Estimated by a model fitted to DFT

ML-r2SCAN+rVV10 run on R-3m KLaO2(10-14) on R-3 MgTiO3(01-12) finished: W_sep = 1.86 J m-2
ML-r2SCAN+rVV10 run on B-terminated AlB₂ (0001)/Ir (001) interface (remark: this method has passed no lab check, and failed one on pairs that react) finished: W_sep = 4.55 J m-2
ML-r2SCAN+rVV10 run on P6₃/mmc MoSe₂ (0001)/P-3m1 SrMg₂As₂ (0001) junction finished: W_sep = 0.43 J m-2
ML-r2SCAN+rVV10 run on C2/m CuAl(11-2) on Fm-3m TiN(100) finished: W_sep = 1.45 J m-2